Output of a DFT surrogate for real and hypothetical materials (not calculations)

According to ML-r2SCAN, Ca<sub>3</sub>Ge<sub>4</sub>La<sub>3</sub>Si<sub>4</sub> (#107) has an elastic stiffness constant C<sub>11</sub> of 115 GPa.
According to ML-r2SCAN, the barium plutonium rhenium nitride Ba<sub>3</sub>PuRe<sub>2</sub>N<sub>8</sub> (#164) has a theoretical density of 7.7 g/cc.
According to ML-r2SCAN, Ti<sub>8</sub>VGa<sub>2</sub> intermetallic (#71) has a C<sub>abs</sub>/V of a small sphere in water (400–700 nm) of 12 μm²/μm³.
At the ML-r2SCAN level, LaPd<sub>2</sub>In intermetallic (#62) shows an elastic stiffness constant C<sub>13</sub> of 72 GPa.
At the ML-r2SCAN level, the rubidium strontium tantalum oxide RbSr<sub>3</sub>TaO<sub>6</sub> (#167) shows a maximum phonon wavenumber of 688 cm^-1.
At the ML-r2SCAN level, Hf4C3Rh (R-3m) shows a reflectance at a wavelength of 550 nm of 46 %.
According to ML-r2SCAN, Ca<sub>2</sub>O<sub>6</sub>RhSb (#14) has a Fröhlich coupling constant α for holes of 2.8.
According to ML-r²SCAN+rVV10, Br<sub>6</sub>Cu<sub>2</sub>Se (#148) has a m*<sub>h</sub>,∥c of 9 m₀.
According to ML-r2SCAN, the scandium magnesium nitride ScMg<sub>4</sub>N<sub>5</sub> (#166) has an atomisation energy per atom including spin-orbit effects of 4.5 eV atom⁻¹.
According to ML-r2SCAN, C<sub>2</sub>RhSeTi<sub>4</sub> (#187) has an imaginary part of the interband dielectric function at 1.5 eV of 24.
According to ML-r2SCAN, TiNi<sub>5</sub>Ga intermetallic (#123) has an atomization energy per atom of 4.7 eV atom⁻¹.
According to ML-r2SCAN, SrLaHf8Ni12Sn8 (R-3m) has an imaginary part of the interband dielectric function at 0.5 eV of 30.
According to ML-r2SCAN, Zn6Ga2Al (I422) has a ρ<sub>0λ</sub> product of 9 ×10⁻¹⁶ Ω m².
According to ML-r²SCAN+U+rVV10, O<sub>15</sub>PdTiV<sub>2</sub>W<sub>2</sub> (#10) has a saturation magnetic polarisation J<sub>s</sub> of 0.00 T.
According to ML-r2SCAN, RhPtGa<sub>2</sub> intermetallic (#123) has an imaginary part of the interband dielectric function at 1 eV of 20.
At the ML-r²SCAN+rVV10 level, As<sub>3</sub>GeIn<sub>4</sub>Na (#215) shows a net magnetic moment μ of 0.00 μB per atom.